{"compound": "non-crystalline SiO₂–MgO–Y₂O₃ (66.7 mol% SiO₂, 32.3 mol% MgO, 1 mol% Y₂O₃)", "method": "ML-r²SCAN", "remark": "a learned potential made the glass", "DC dielectric constant": 5.93}
{"compound": "non-crystalline Pb₃₁Sn₃Te₅₆Se₁₀ (at.%)", "method": "ML-r²SCAN", "remark": "a learned potential made the glass", "DC dielectric constant": 35.7}
{"compound": "non-crystalline Al₀.₆B₀.₃₄Zr₀.₀₆O₁.₀₆N₀.₃₂", "method": "ML-r²SCAN", "remark": "a learned potential made the glass", "DC dielectric constant": 8.2}
{"compound": "amorphous Lu75Mg25 oxynitride with 50% N", "method": "ML-r²SCAN", "remark": "a learned potential made the glass", "DC dielectric constant": 17.3}